# Values estimated by a neural network for real and hypothetical materials

When BiAs (Fm-3m) is calculated with ML-DFT-r2SCAN, the vibrational contribution to the free energy at 50 K is 15.3 meV/atom.